# Neural-network predictions for real and hypothetical materials (not calculations)

With ML-r2SCAN, we obtain for In$_{5}$La$_{6}$Sn (space group No. 65) an elastic shear modulus of 20.2 GPa.